Compound, Space group, Method, F_vib including zero-point energy at 1000 K [meV atom⁻¹]
NaTlI4, No. 19, ML-r²SCAN+rVV10, -628
C14H8I2N4, No. 14, ML-r²SCAN+rVV10, -2
Sm2MnTiO6, P21/c, ML-r²SCAN+U, -241
ZrAuGe, No. 186, ML-r²SCAN, -460
Cd2TeS, No. 115, ML-r²SCAN+rVV10, -487
magnesium chloride, No. 51, ML-r²SCAN, -350
LiTmP2O7, No. 4, ML-r²SCAN, -154
Fe2WO4, No. 148, ML-r²SCAN+U, -234
InMoO4, P21/c, ML-r²SCAN+U, -213
NaScTi2O6, No. 148, ML-r²SCAN+U, -197
BaMgNiH4, P213, ML-r²SCAN, -135
PbSb2O6-type Sb2MnO6, -, ML-r²SCAN, -195
yttrium monocarbide, No. 187, ML-r²SCAN, -248
O3Si, No. 225, ML-r²SCAN, -141
SrCrTeO6, No. 149, ML-r²SCAN, -204
cesium metagermanate, No. 19, ML-r²SCAN, -371